Sr4Mo4O11(001) surface (space group C2/m, no. 12) | ML-RPBE | adsorption energy of OH by RPBE: -1.21 eV